1. LuSi on H-terminated diamond (111): ML-r2SCAN interface energy 0.44 J/m²
2. melt-quenched amorphous Ti₀.₆₄Ta₀.₂₉Ga₀.₀₇O₂.₁₁: ML-r2SCAN+rVV10 (remark: a learned potential made the glass) Young's modulus 108 GPa
3. Cd₃YP₃ [#40]: ML-r2SCAN estimated band gap 0.97 eV
4. Mo, isolated Ti impurity: ML-r2SCAN heat of solution from its element -0.98 eV
5. Nb-terminated aluminium diboride-structured NbB₂ (0001)/Ni (111) interface: ML-r2SCAN+rVV10 (remark: this method failed a lab check) work of separation 5.42 J/m²
6. (102)-oriented Ga₂CdO₄ surface [#14], from the bulk band edges: ML-HSE06 ionization energy 8.20 eV
7. (110)-oriented PuLi₄O₅ surface [#87], from the bulk band edges: ML-HSE06 ionization energy 6.23 eV
8. B-terminated aluminium diboride-structured AlB₂ (0001)/Fe (110) interface: ML-r2SCAN+rVV10 (remark: this method failed a lab check) work of separation 4.63 J/m²
9. Cr₃P₄O₁₄ [#2]: ML-r2SCAN+U formation energy -2.41 eV per atom
10. Mo₄C₃Ge [#221], interstitial germanium diffusion, path: the easiest: ML-r2SCAN on a learned potential's paths migration barrier 0.53 eV
11. LaGd6GaH2O13 [Pm]: ML-r2SCAN+rVV10 bulk modulus 130 GPa
12. V₂TiTa₅N₁₂ [#8]: ML-r2SCAN plasma energy in r2SCAN 1.36 eV
13. Hf₂Pd on 4H-SiC (0001̄): ML-r2SCAN with HSE06 band edges (remark: this method failed a lab check) electron barrier 1.00 eV
14. MnMg₂SrF₈ [#164]: ML-r2SCAN electron effective mass 0.57 electron masses
15. Pr6Si4S17 [P-1], neutral S vacancy, S-rich: ML-r2SCAN formation energy 2.48 eV
16. SnCdAg₂Se₄ [#7], nitrogen at the selenium position (N_{Se}): ML-DD-RSH-CAM (remark: further charges may be stable) transition level above valence band (0/-1) 0.53 eV